an ML model of the study of adsorption in HSE06 (starting from r2SCAN's structures) gives the (0001) surface plane of HfTiBe$_{2}$C$_{3}$ [R$\bar{3}$m, rhombohedral] a NH$_{3}$ adsorption energy (HSE06) of -1.03 eV.
ML-r2SCAN+rVV10 on a learned potential's paths gives migration of the sulfur interstitial in PVS$_{6}$ [Pm, monoclinic] (path: the easiest) an E$_{mig}$ of 0.55 eV.
an ML model of the study of adsorption in HSE06+D4 (starting from r2SCAN's structures) gives the (001) surface plane of Mo$_{5}$Al$_{13}$ [Pmma, orthorhombic] an energy change on sulfur adsorption using the HSE06 hybrid functional with Grimme's D4 dispersion of -2.25 eV.
ML-r2SCAN+rVV10 gives melt-quenched amorphous Al$_{0.67}$Ca$_{0.33}$O$_{1.34}$ (remark: a learned potential made the glass) an energy of formation of -3.28 eV/atom.